All values below are estimates from a machine-learned model of what the named method would give, not calculations or measurements. Some random noise has been added.

Note that the ML-estimated HSE06 trapping energy (energy released when the neutral cluster binds one more neutral interstitial) for the defect in Si made by adding interstitial Pt to the S2V cluster is 3.0 eV.
We report the ML-estimated HSE06 binding energy (energy released when two neutral defects form a neutral pair) for a pair of adjacent defects in bulk 2H-MoS2 comprising an extra Ti atom between lattice sites and a vacant Mo site as 6.1 eV.
Applied to a film of Au(111) on MoN-ended MoN(11-20) (δ-MoN structure) with C at 1/2 monolayer coverage at the interface (remark: not checked against measurements), ML-estimated r2SCAN gives the interfacial work of separation as 1.3 J/m2.
Our ML-estimated r2SCAN estimate of the segregation energy (minimum dopant energy over interface sites minus its energy within the semiconductor) for the P_Si substitutional defect sitting between the Hf5Ge3 film and the Si(001) surface (remark: an idealized interface) is about -0.5 eV.
As for the Ti-on-Si substitution next to the Ru_i defect in Si (Fd-3m), the association energy (energy released on pairing, with all species neutral) with ML-estimated HSE06 comes out at 1.53 eV.
Turning to the Ag interstitial where Hf4CuSi4 meets Si(001) (remark: an idealized interface), the ML-estimated r2SCAN best-site segregation energy amounts to about -2.4 eV.
If you need the interfacial segregation energy for the Na/Ge(110) interface with an extra Sc atom between lattice sites (remark: an idealized interface), ML-estimated r2SCAN gives -2.88 eV.
The ML-estimated HSE06 result for the binding energy (energy released when two neutral defects form a neutral pair) of the first-neighbour pair formed by an extra Cu atom between lattice sites and a substitutional Bi atom in silicon is 0.2 eV.
Property: interstitial binding energy (relative to the existing neutral cluster and a distant neutral interstitial, positive if bound); system: the complex formed when Nb at an interstitial site joins a complex of one vacancy and four Bi on adjoining lattice sites in silicon; ML-estimated HSE06 value: 0.44 eV.
The entry for the nearest-neighbour pair of a single Mg atom replacing Si and interstitial Li in silicon records the ML-estimated HSE06 pair binding strength (energy by which the neutral pair lies below its separate neutral constituents) as about 1.29 eV.
Our ML-estimated r2SCAN estimate of the solute segregation energy (energy with the dopant at its preferred interface site less that with it in the semiconductor) for an interstitial Au atom at the interface of Ag3Sn (relaxed from COD 9011118) on Si(001) (remark: an idealized interface) is about -2.87 eV.
Estimated pair stabilization energy (energy saved by combining two neutral defects into a neutral complex) for Ge (Fd-3m) with one Mo atom in an interstitial position sitting right next to interstitial Ru (ML-estimated HSE06): 1.05 eV.
Next is Ta at an interstitial site in the first coordination shell of the Sn_Hf substitutional defect in hafnon, HfSiO4, where ML-estimated HSE06 puts the pairing energy (isolated neutral defects minus neutral pair, positive if bound) at about 2.7 eV.
With ML-estimated HSE06, the interstitial trapping energy for interstitial O added to a cluster of three Se substituted next to a vacancy in germanium (remark: all defects neutral) is 0.78 eV.
For Se at a site normally held by Ge at the Ge(110) face beneath a layer of Ni3Ge (remark: an idealized interface), we find the ML-estimated r2SCAN interfacial segregation energy to be -2.23 eV.
